Estimates, from a fitted model

Each compound, then its ML-estimated E_g [eV]
GaBiWO6 3.25
TlH4NBr4 [I41/a, no. 88] 3.26
MgF0.12I1.88O6 4.33
Br6PtRb2 1.81
SnSe0.4S1.6 1.91
H2AuC3SI3N 1.69
Sr5In4Te4S7 2.12
GdGaSe5Pb2 1.36
Mn0.05Al0.135In0.45Ga0.365P [F-43m] 1.85
CuS3V 0.65
CdIn2Se8Si2 2.29
Al0.54Mn0.46N 2.42
K2SiS2Se 3.17
Zr0.3Eu0.7Ni3S4 0.56
BiCuOS0.67Se0.33 0.95
BaGd2CdS5 2.45